# Neural-network predictions (not calculations)

At the ML-r²SCAN level, Ca4SnO5 (space group I4/mmm, no. 139) shows a mh* of 0.243 m0.